| Formula | Space group | Theory | Mean electron mass [m_e] |
|---|---|---|---|
| CsGeAt3 | R3m | ML-r2SCAN+rVV10 | 0.200 |